Approximate values from a learned model for materials that may not exist (not first-principles results):

an amorphous SiO2/HfO2 stack with an oxide layer whose cations are 50% beryllium and 50% magnesium was studied in ML-DFT-r2SCAN (remark: a learned potential made the glass; this method failed a lab check; the HfO2 is largely crystalline), where its threshold-voltage change (ΔV_TH) equals -0.148 V.
Within ML-DFT-r2SCAN, amorphous SiO2/HfO2 with an oxide layer of 75% V and 25% In (remark: a learned potential made the glass; this method failed a lab check; the HfO2 is largely crystalline) is found to have a threshold-voltage change (ΔV_TH) of -0.179 V.
Within ML-DFT-r2SCAN, an amorphous SiO2/HfO2 stack with an oxide layer whose cations are 75% lanthanum and 25% thallium (remark: a learned potential made the glass; this method failed a lab check; the HfO2 is largely crystalline) is found to have a threshold-voltage change (ΔV_TH) of -0.785 V.
Within ML-DFT-r2SCAN, an amorphous SiO2/HfO2 stack with an oxide layer whose cations are 75% lithium and 25% scandium (remark: a learned potential made the glass; this method failed a lab check; the HfO2 is largely crystalline) is found to have a threshold-voltage change (ΔV_TH) of -0.715 V.